Values estimated by a neural network (not simulated directly).

ML-r2SCAN meta-GGA predicts that Ga4CuSc (#71) has a density of states at the Fermi level of 0.32 per eV per atom. ML-r2SCAN meta-GGA predicts that Cd5Rh2 (#55) has a density of states at the Fermi level of 0.36 per eV per atom. ML-r2SCAN meta-GGA gives Hf6GeZn2 (#189) a density of states at the Fermi level of 0.8 per eV per atom. ML-r2SCAN meta-GGA gives Ni2IrEr (#71) a density of states at the Fermi level of 0.71 per eV per atom. ML-r²SCAN+rVV10 gives Mg7Bi3N2 (Cmmm) a density of states at the Fermi level of 0.31 per eV per atom. ML-r2SCAN meta-GGA gives Ru7Ta12Sc12Mg (#1) a density of states at the Fermi level of 0.7 per eV per atom. ML-r2SCAN meta-GGA gives V2InSbIr4 (#6) a density of states at the Fermi level of 0.49 per eV per atom. ML-r2SCAN meta-GGA predicts that Ni2Mo2Ca (#139) has a density of states at the Fermi level of 0.69 per eV per atom. ML-r2SCAN meta-GGA gives Ca2SrZn3 (P4/mmm) a density of states at the Fermi level of 0.63 per eV per atom. ML-r²SCAN+rVV10 predicts that Fe2KFrN2 (#99) has a density of states at the Fermi level of 0.18 per eV per atom. ML-r²SCAN+rVV10 predicts that Ca6Ge3P3Ir4N5 (#174) has a density of states at the Fermi level of 0.21 per eV per atom. ML-r2SCAN meta-GGA predicts that Mg6PdAg2 (Immm) has a density of states at the Fermi level of 0.33 per eV per atom. ML-r2SCAN meta-GGA gives Fe7Ti7Br3Cl3 (#229) a density of states at the Fermi level of 0.40 per eV per atom. ML-r2SCAN meta-GGA predicts that AuMoMn7Ca2 (#187) has a density of states at the Fermi level of 0.60 per eV per atom. ML-r2SCAN meta-GGA gives NbSe (#187) a density of states at the Fermi level of 0.63 per eV per atom. ML-r2SCAN meta-GGA gives AlCuWSc (#47) a density of states at the Fermi level of 0.54 per eV per atom. ML-r2SCAN meta-GGA predicts that InSc4N3 (#194) has a density of states at the Fermi level of 0.22 per eV per atom. ML-r2SCAN meta-GGA predicts that Sn2CuRhLa (#129) has a density of states at the Fermi level of 0.48 per eV per atom. ML-r2SCAN meta-GGA predicts that CuSn4Te (#11) has a density of states at the Fermi level of 0.36 per eV per atom. ML-r2SCAN meta-GGA predicts that AgPd5As (#123) has a density of states at the Fermi level of 0.40 per eV per atom. ML-r2SCAN meta-GGA predicts that CoMoHf6 (#139) has a density of states at the Fermi level of 0.9 per eV per atom. ML-r2SCAN meta-GGA gives Sr2Pd3PAl4 (#115) a density of states at the Fermi level of 0.44 per eV per atom. ML-r2SCAN meta-GGA predicts that Cu4In4Zn7Ge (#5) has a density of states at the Fermi level of 0.28 per eV per atom. ML-r2SCAN meta-GGA predicts that In2PdTa (#123) has a density of states at the Fermi level of 0.36 per eV per atom.